La2O3-doped B2O3 glass (11 mol% La2O3) / ML-r2SCAN meta-GGA (remark: a learned potential made the glass) / low-frequency dielectric constant 5.85
In2O3-WO3-SiO2 glass (molar ratio 58.7:28.6:12.7) / ML-r2SCAN meta-GGA (remark: a learned potential made the glass) / low-frequency dielectric constant 15.5
Nb2O5-SiO2 glass (29.1 mol% SiO2, balance Nb2O5) / ML-r2SCAN meta-GGA (remark: a learned potential made the glass) / low-frequency dielectric constant 18.2
amorphous Te53Hf26W11Al10 oxide / ML-r2SCAN meta-GGA (remark: a learned potential made the glass) / low-frequency dielectric constant 15.9
Te41W38Ge21 glass / ML-r2SCAN meta-GGA (remark: a learned potential made the glass) / low-frequency dielectric constant 19.5
B0.18C0.1N0.27H0.45 glass (density 2.002 g/cm³) / ML-r2SCAN meta-GGA (remark: a learned potential made the glass) / low-frequency dielectric constant 5.17
Se78As14S8 glass / ML-r2SCAN meta-GGA (remark: a learned potential made the glass) / low-frequency dielectric constant 8.7
SnO2-La2O3-MgO glass (molar ratio 64:14.3:21.7) / ML-r2SCAN meta-GGA (remark: a learned potential made the glass) / low-frequency dielectric constant 16.4
B0.69Al0.31O1.02N0.32 glass / ML-r2SCAN meta-GGA (remark: a learned potential made the glass) / low-frequency dielectric constant 5.43
ZrO2-Nb2O5-HfO2 glass (molar ratio 67.5:20.5:12) / ML-r2SCAN meta-GGA (remark: a learned potential made the glass) / low-frequency dielectric constant 23.2
HfO2-ZrO2-MgO glass (molar ratio 60:22:18) / ML-r2SCAN meta-GGA (remark: a learned potential made the glass) / low-frequency dielectric constant 19.4
Se78As17W5 glass / ML-r2SCAN meta-GGA (remark: a learned potential made the glass) / low-frequency dielectric constant 9.9